We used a machine-learned model to estimate what the named method would give for every value below; these are not calculations or measurements. Some random noise has been added.

Checked the ML-estimated r2SCAN+rVV10 relaxed adhesion energy (work per area to split the interface, minimized over which surface keeps the impurity) for the Re(0001)-on-TaN-ended ε-TaN-type TaN(11-21) interface carrying a sheet density of 1.2e15 C atoms per cm² (remark: this method has passed no lab check, and failed one on pairs that react) and got 3.5 J/m².
For the 1NN complex of one Ta atom in an interstitial position with F on the As sublattice in zinc-blende AlAs, the binding energy (drop in energy from two distant neutral defects to one neutral pair) at the ML-estimated HSE06 level of theory is 2.2 eV.
Our ML-estimated HSE06 estimate of the complex binding energy (sum of the two neutral formation energies minus that of the neutral pair) for the Si-on-Ga substitution and one Nb atom in an interstitial position in adjacent positions in the GaSb lattice is 0.5 eV.
For reference, the ML-estimated HSE06 association energy (energy released on pairing, with all species neutral) for a single Bi atom replacing Ti in the first coordination shell of N at an interstitial site in SrTiO3 (I4/mcm) is 2.78 eV.
With exchange and correlation described by ML-estimated r2SCAN+rVV10, the impurity-modified work of separation for a layer of Tl(0001) on a substrate of molybdenum disilicide-type MoSi2(101) with B at 1.44 monolayer coverage sandwiched between them (remark: this method has passed no lab check, and failed one on pairs that react) is about 0.8 J/m2.
The value we adopt for the ML-estimated r2SCAN work of separation (relaxed separated slabs minus the joined interface, per unit area, with the impurity on its preferred side) of TiSi2(010) (C49 structure) covered first with H at 1/4 monolayer coverage and then with Al(111) (remark: not checked against measurements) is about 2.0 J/m².
In the case of Rh(001)/ThO2(111) (fluorite structure) with 4.6e14 atoms/cm² of F between film and substrate (remark: this method failed a lab check: a work of adhesion's change between two substrates), the work of adhesion (energy per area to part the interface into relaxed surfaces, leaving the impurity where the energy is lower) from ML-estimated r2SCAN+rVV10 is 1.45 J/m².
Result for Ga(010) deposited over Cl at an areal density of 13.6 nm^-2 on molybdenum disilicide-type WSi2(101) (remark: not checked against measurements), ML-estimated r2SCAN level, work of separation after relaxation: 1.4 J/m2.
Next is an interstitial Ta atom at the Rh2Si/Si(111) interface (remark: an idealized interface), where ML-estimated r2SCAN puts the interface segregation energy at about -3.19 eV.
Note on Sb at a site normally held by Si where Rh2Ge meets SiGe(001) (remark: an idealized interface): segregation energy (minimum dopant energy over interface sites minus its energy within the semiconductor) with ML-estimated r2SCAN is about -1.30 eV.
